ML estimates for possibly hypothetical materials (not simulated directly).

| Compound | Functional | Remark | Result |
|---|---|---|---|
| amorphous Ge–La–O–N (24.4 at.% Ge, 13.7 at.% La, 47 at.% O and 14.9 at.% N) | ML-HSE06 | a learned potential made the glass | predicted energy gap including band tails 3.93 eV |
| amorphous SiAsSbSe (atomic ratio Si:As:Sb:Se = 3:37:14:46) | ML-r2SCAN+D3 | a learned potential made the glass | predicted bandgap without tail states 1.56 eV |
| amorphous As29Ge11Sb13Te47 | ML-r2SCAN+D3 | a learned potential made the glass | predicted bandgap without tail states 1.03 eV |
| amorphous Ge82Al18 oxynitride with 24% N | ML-r2SCAN | a learned potential made the glass | predicted energy gap including band tails 2.82 eV |
| amorphous Si–Ti–O (23.7 at.% Si, 9.7 at.% Ti and 66.7 at.% O) | ML-HSE06 | a learned potential made the glass | predicted energy gap including band tails 4.87 eV |
| amorphous Ge–Ti–Al–O–N (23.4 at.% Ge, 11.2 at.% Ti, 1.4 at.% Al, 49.3 at.% O and 14.7 at.% N) | ML-HSE06 | a learned potential made the glass | predicted energy gap including band tails 3.33 eV |
| amorphous Y–Si–Ta–O–N (22.8 at.% Y, 10.4 at.% Si, 5.4 at.% Ta, 47.3 at.% O and 14.1 at.% N) | ML-HSE06 | a learned potential made the glass | predicted energy gap including band tails 4.12 eV |
| amorphous Ti–Si–Ta–O–N (18.6 at.% Ti, 12 at.% Si, 5.8 at.% Ta, 39.4 at.% O and 24.2 at.% N) | ML-r2SCAN | a learned potential made the glass | predicted energy gap including band tails 2.04 eV |
| amorphous S88Ti12 oxynitride with 38% N | ML-r2SCAN | a learned potential made the glass | predicted energy gap including band tails 1.87 eV |
| amorphous Si–Ta–Y–O–N (28.3 at.% Si, 4.9 at.% Ta, 1.7 at.% Y, 52 at.% O and 13 at.% N) | ML-r2SCAN | a learned potential made the glass | predicted energy gap including band tails 2.79 eV |
| amorphous As60Ge8Te23S9 | ML-r2SCAN+D3 | a learned potential made the glass | predicted bandgap without tail states 1.20 eV |
| amorphous SbTeSe (atomic ratio Sb:Te:Se = 15:43:42) | ML-r2SCAN+D3 | a learned potential made the glass | predicted bandgap without tail states 0.96 eV |
| amorphous Si–W–O–N (31.7 at.% Si, 3.1 at.% W, 50.2 at.% O and 15 at.% N) | ML-r2SCAN | a learned potential made the glass | predicted energy gap including band tails 2.60 eV |
| amorphous As24Ga9Si12Se55 | ML-r2SCAN+D3 | a learned potential made the glass | predicted bandgap without tail states 1.81 eV |
| amorphous Si–Al–O–N (32.5 at.% Si, 3.6 at.% Al, 51.1 at.% O and 12.8 at.% N) | ML-r2SCAN | a learned potential made the glass | predicted energy gap including band tails 4.09 eV |
| amorphous As57Y26Sc17 oxide | ML-r2SCAN | a learned potential made the glass | predicted energy gap including band tails 3.75 eV |
| amorphous Al63Mg23Si14 oxide | ML-HSE06 | a learned potential made the glass | predicted energy gap including band tails 5.12 eV |
| amorphous Si–Al–O–N (20.3 at.% Si, 20.3 at.% Al, 35.6 at.% O and 23.7 at.% N) | ML-HSE06 | a learned potential made the glass | predicted energy gap including band tails 4.32 eV |
| amorphous Al–Si–Li–Ti–O (15.8 at.% Al, 12.1 at.% Si, 11.2 at.% Li, 2.5 at.% Ti and 58.4 at.% O) | ML-HSE06 | a learned potential made the glass | predicted energy gap including band tails 4.72 eV |
| amorphous Si–Al–Sc–O–N (26.9 at.% Si, 6.4 at.% Al, 4.1 at.% Sc, 48.8 at.% O and 13.8 at.% N) | ML-HSE06 | a learned potential made the glass | predicted energy gap including band tails 4.52 eV |
| amorphous Mg55Si25Sc20 oxide | ML-r2SCAN | a learned potential made the glass | predicted energy gap including band tails 4.13 eV |
| amorphous Si37La28Ta20Ti15 oxide | ML-HSE06 | a learned potential made the glass | predicted energy gap including band tails 4.81 eV |
| amorphous GeTeSeS (atomic ratio Ge:Te:Se:S = 41:11:33:15) | ML-r2SCAN+D3 | a learned potential made the glass | predicted bandgap without tail states 1.45 eV |
| amorphous SiTe (atomic ratio Si:Te = 14:86) | ML-r2SCAN+D3 | a learned potential made the glass | predicted bandgap without tail states 1.00 eV |